Surrogate-model predictions

crystal & functional & remark & work of separation [J/m^2] \\
\hline
R-3 CrBr$_3$(0001) covered by Fddd TiSi$_2$(001) & surrogate r2SCAN+rVV10 & this method failed a lab check: work of separation & 0.4 \\
La(111)/tetragonal zirconia-structured HfO$_2$(001) stack & surrogate r2SCAN+rVV10 & this method failed a lab check: a work of adhesion's change between two substrates & 1.8 \\
Pm-3m ErMg(111) on P-3m1 ZrS2(0001) & surrogate r2SCAN+rVV10 & this method failed a lab check: work of separation & 2.2 \\
Pnnm FeAs$_2$(010) covered by R-3c InF$_3$(0001) & surrogate r2SCAN+rVV10 & - & 0.4 \\
Pm-3m ErMg(100) on Pnma LaGaO3(001) & surrogate r2SCAN+rVV10 & this method failed a lab check: work of separation & 2.6 \\
P4/nmm InBi(001) covered by I-4 Zr$_3$Te(100) & surrogate r2SCAN+rVV10 & - & 1.9 \\
Pnma HfSi(001) covered by Pnma NiSi(001) & surrogate r2SCAN+rVV10 & - & 2.8 \\
Fd-3m Co$_3$O$_4$(100) covered by I4/mmm Ba$_2$SnO$_4$(001) & surrogate r2SCAN+rVV10 & - & 1.7 \\
Nb(110)/YB$_2$(10−11) stack & surrogate r2SCAN+rVV10 & this method has passed no lab check, and failed one on pairs that react & 3.2 \\
P63/mmc Ti2AlC(0001) on Pnma SrCaSn(100) & surrogate r2SCAN+rVV10 & this method failed a lab check: work of separation & 1.4 \\
C2/m Hf$_2$Te(001) covered by Fm-3m Au(100) & surrogate r2SCAN+rVV10 & - & 1.9 \\
Fm-3m KCl(100) covered by Pm-3m PdCu$_3$(111) & surrogate r2SCAN+rVV10 & this method failed a lab check: work of separation & 0.5 \\
Pmmn RuB2(001) on C2/m BiSe2(10-1) & surrogate r2SCAN+rVV10 & this method failed a lab check: work of separation & 2.3 \\
P6322 Ni3N(11-21) on Fddd TiGe2(111) & surrogate r2SCAN+rVV10 & - & 3.1 \\
W(110)/WSi-terminated W$_5$Si$_3$(110) stack & surrogate r2SCAN+rVV10 & this method has passed no lab check, and failed one on pairs that react & 5.1 \\
Pnnm PtGe$_2$(110) covered by Fm-3m Pt(110) & surrogate r2SCAN+rVV10 & - & 3.7 \\
I4/mmm MoSi$_2$(001) covered by P4/mmm MnGa(001) & surrogate r2SCAN+rVV10 & - & 3.5 \\
Fm-3m YSb(100) covered by P2$_1$3 RhSi(100) & surrogate r2SCAN+rVV10 & - & 1.6 \\
Pm-3m Pd$_3$Sn(111) covered by Im-3m Li(110) & surrogate r2SCAN+rVV10 & - & 2.2 \\
P6$_3$/mmc InSe(0001) covered by Im-3m Nb(111) & surrogate r2SCAN+rVV10 & this method failed a lab check: work of separation & 2.6 \\
Y(0001)/LaInO$_3$(001) stack & surrogate r2SCAN+rVV10 & this method failed a lab check: a work of adhesion's change between two substrates & 4.1 \\
P6/mmm TiB2(10-12) on Pnnm FeAs2(101) & surrogate r2SCAN+rVV10 & this method failed a lab check: work of separation & 3.1 \\
TiN(001) on ScN(001) (rock salt structure) & surrogate r2SCAN+rVV10 & this method failed its lab check & 0.9 \\
P6$_3$/mmc VP(10-10) covered by Pm-3m CuAu$_3$(100) & surrogate r2SCAN+rVV10 & - & 2.4 \\